Estimated by a model fitted to DFT

monoclinic HfO2, interstitial Cu next to interstitial H | surrogate HSE06 | complex binding energy, Cu_i(-1) + H_i(-1) → Cu_i–H_i(-2): 0.15 eV
4H-SiC, substitutional Zn on the C site as a nearest neighbour of an extra C atom between lattice sites | estimated HSE06 | binding energy (positive if they attract) (Zn_C(0) + C_i(+2) → Zn_C–C_i(+2)): 3.33 eV
wurtzite AlN, nearest-neighbour configuration of P on the Al sublattice and Hf at a site normally held by Al | ML-estimated HSE06 (remark: shallow levels aren't counted) | transition level for -1/-2 relative to the VBM: 5.24 eV
wurtzite GaN, substitutional Hf on the Ga site adjacent to W substituting for Ga | estimated HSE06 (remark: shallow levels aren't counted) | ε(+2/+1) referenced to the valence band edge: 2.42 eV
θ-Al2O3, +1 state of P on O moving with a neighbouring V_O | ML-predicted r2SCAN | diffusion barrier: 2.86 eV
hexagonal La2O3, one Mo atom in place of a host La atom adjacent to a single O interstitial | ML-HSE06 (remark: shallow levels aren't counted) | -2/-3 transition level relative to the CBM (downward): 0.72 eV
β-Ga2O3, Ga at an interstitial site adjacent to substitutional As on the Ga site | estimated HSE06 (remark: shallow levels aren't counted) | transition level above valence band (+5/+3): 1.52 eV
crystalline InGaZnO4, with Ga and Zn ordered in rows, nearest-neighbour configuration of an extra In atom between lattice sites and a single Ga atom replacing Zn | estimated HSE06 (remark: shallow levels aren't counted) | +2/0 level below the conduction band minimum: 0.17 eV
zircon, ZrSiO4, V_Zr-Cu_i pair | ML-HSE06 | binding energy for v_Zr(-2) + Cu_i(+2) → v_Zr–Cu_i(0): 4.15 eV
α-quartz SiO2, Cu on the Si sublattice immediately neighbouring As substituting for Si | estimated HSE06 | charge-conserving binding energy for As_Si(-1) + Cu_Si(-3) → As_Si–Cu_Si(-4): -1.32 eV
C (space group Fd-3m), single Cr interstitial next to a single N atom replacing C | ML-HSE06 | equilibrium binding energy at the valence band's top: -1.29 eV
alpha-quartz GeO2 (space group P3121), complex of Li substituting for Ge and Al on the Ge sublattice at nearest-neighbour separation | ML-predicted HSE06 | complex binding energy for total charge -3: -0.78 eV
Y2O3, Sr_Y + V_Y complex [-4], bixbyite | surrogate HSE06 | migration enthalpy: 2.65 eV
β-Si3N4 (space group P63/m), Na_Si-Zr_Si complex | estimated HSE06 (remark: shallow levels aren't counted) | transition level above valence band (-1/-2): 2.27 eV
h-BN (space group P63/mmc), Cl-on-N substitution next to the Be-on-B substitution | surrogate HSE06 | pair binding energy for a Fermi level at the valence band's top: 2.6 eV
litharge-type SnO, Be_int^+2 | estimated r2SCAN | migration barrier: 0.78 eV